{"formula": "Gd2OSe2", "sg": "P4/nmm", "case": "Gd diffusing interstitially, ion charge: 3, path: the easiest", "xc": "ML-HSE06 on a learned potential's paths", "Em [eV]": 1.36}
{"formula": "Cu5Sr", "sg": "P6/mmm", "case": "Cu diffusion via vacancies, path: the easiest", "xc": "ML-r2SCAN on a learned potential's paths", "Em [eV]": 0.69}
{"formula": "Ba2Nb6O21Te2", "sg": "C2/m", "case": "Ba diffusion via vacancies, ion charge: 2, path: the easiest", "xc": "ML-r2SCAN on a learned potential's paths", "Em [eV]": 2.67}
{"formula": "MgO", "case": "Mg diffusion via vacancies, ion charge: 2, path: the easiest", "xc": "ML-r2SCAN on a learned potential's paths", "Em [eV]": 2.14}
{"formula": "ThIn3Cl7", "sg": "Cm", "case": "Cl diffusion via vacancies, ion charge: -1, path: the easiest", "xc": "ML-r2SCAN+rVV10 on a learned potential's paths", "Em [eV]": 0.36}
{"formula": "Hg2Cd3Mg10Te3Se2S10", "sg": "P-1", "case": "S diffusing interstitially, path: the easiest", "xc": "ML-r2SCAN+rVV10 on a learned potential's paths", "Em [eV]": 0.63}
{"formula": "Al4SrO7", "sg": "C2/c", "case": "Sr diffusing interstitially, ion charge: 2, path: the easiest", "xc": "ML-HSE06 on a learned potential's paths", "Em [eV]": 1.18}
{"formula": "ZnRbBr3", "sg": "Cmc21", "case": "Br diffusing interstitially, ion charge: -1, path: the easiest", "xc": "ML-HSE06 on a learned potential's paths", "Em [eV]": 0.13}
{"formula": "Cu5Si2", "sg": "Pmmn", "case": "Cu migration by the vacancy mechanism, path: the easiest", "xc": "ML-r2SCAN on a learned potential's paths", "Em [eV]": 0.54}
{"formula": "BaCu2As2O8", "sg": "P-1", "case": "O diffusion via vacancies, ion charge: -2, path: the easiest", "xc": "ML-HSE06 on a learned potential's paths", "Em [eV]": 0.72}
{"formula": "MgAgNa3TeO6", "sg": "C2", "case": "O diffusion via vacancies, ion charge: -2, path: the easiest", "xc": "ML-HSE06 on a learned potential's paths", "Em [eV]": 0.95}
{"formula": "AuMgCuO4", "sg": "Imma", "case": "Cu diffusing interstitially, ion charge: 2, path: the easiest", "xc": "ML-r2SCAN on a learned potential's paths", "Em [eV]": 0.29}
{"formula": "RbNbOBr4", "sg": "C2", "case": "Br migration by the vacancy mechanism, charge: 3, path: the easiest", "xc": "ML-HSE06 on a learned potential's paths", "Em [eV]": 0.57}
{"formula": "Ca5Mg5Cr14O32", "sg": "C2221", "case": "O migration by the interstitial mechanism, charge: -2, path: the easiest", "xc": "ML-r2SCAN+U on a learned potential's paths", "Em [eV]": 0.80}
{"formula": "Zr3Pb2O8", "sg": "C2/m", "case": "O diffusion via vacancies, ion charge: -2, path: the easiest", "xc": "ML-HSE06 on a learned potential's paths", "Em [eV]": 0.79}
{"formula": "ZrAg2Tl2S4", "sg": "C2/m", "case": "Ag diffusing interstitially, ion charge: 3, path: the easiest", "xc": "ML-r2SCAN+rVV10 on a learned potential's paths", "Em [eV]": 0.26}
{"formula": "Sr3HoRhO6", "sg": "R-3c", "case": "O migration by the vacancy mechanism, charge: -2, path: the easiest", "xc": "ML-r2SCAN on a learned potential's paths", "Em [eV]": 0.99}
{"formula": "Ni10SnP3", "sg": "P-3m1", "case": "Sn migration by the interstitial mechanism, path: the easiest", "xc": "ML-r2SCAN on a learned potential's paths", "Em [eV]": 0.80}
{"formula": "Be2Na14S9", "sg": "P-3", "case": "Na diffusion via vacancies, ion charge: 1, path: the easiest", "xc": "ML-HSE06 on a learned potential's paths", "Em [eV]": 0.39}
{"formula": "Cr3Ge4", "sg": "Cmcm", "case": "Ge migration by the interstitial mechanism, path: the easiest", "xc": "ML-r2SCAN on a learned potential's paths", "Em [eV]": 0.41}
{"formula": "Cu4OCl6", "sg": "I-42m", "case": "Cl diffusion via vacancies, ion charge: -1, path: the easiest", "xc": "ML-HSE06 on a learned potential's paths", "Em [eV]": 0.58}
{"formula": "Zn2Fe", "sg": "I4/mcm", "case": "Zn diffusing interstitially, path: the easiest", "xc": "ML-r2SCAN on a learned potential's paths", "Em [eV]": 0.07}
{"formula": "NiAu(CN)4", "sg": "Cmcm", "case": "Au migration by the vacancy mechanism, charge: 2, path: the easiest", "xc": "ML-r2SCAN on a learned potential's paths", "Em [eV]": 1.13}
{"formula": "ZnSiHg3S5", "sg": "P21/c", "case": "Zn migration by the interstitial mechanism, charge: 2, path: the easiest", "xc": "ML-r2SCAN on a learned potential's paths", "Em [eV]": 0.62}